Rough figures, taken from calculations and perturbed at random

A Fe–In defect pair (Fe_i–In_Si) in Si was studied in approximate HSE06 hybrid DFT, where its association energy (energy cost of separating the pair) for neutral pair from neutral constituents equals 1.37 eV. A vacancy–Ga defect pair (V_O–Ga_Hf) in ZrHfO4 (Pc) (ordered alloy) was studied in approximate HSE06 hybrid DFT, where its association energy (energy cost of separating the pair) for Ga_Hf^- + V_O^2+ → (Ga_Hf-V_O)^+ equals 0.97 eV.